Estimated by a model fitted to DFT

formula & symmetry & case & theory & remark & result \\
\hline
rhombohedral LaAlO3 & R-3c & S(O)–Cl(i) & ML-predicted HSE06 hybrid DFT & - & binding energy (S(O)^{0} + Cl(i)^{-} ⇌ (S(O)-Cl(i))^{-}, energy released on pairing) 0.38 eV \\
ZnO & - & Ti(Zn)–Zn(O) & ML-estimated HSE06 hybrid DFT & shallow levels aren't counted & trap level Et − Ev (+/0) 2.44 eV \\
zinc-blende BAs & - & interstitial H (H(i)) diffusion, 1- charge state & ML-predicted r2SCAN meta-GGA & - & migration barrier 1.03 eV \\
ordered Hf0.5Zr0.5O2 & Pc & As(Hf)–As(Zr), compositionally ordered alloy & estimated HSE06 hybrid DFT & - & binding energy (As(Hf)^{-} + As(Zr)^{+} ⇌ (As(Hf)-As(Zr))^{0}, energy released on pairing) 0.67 eV \\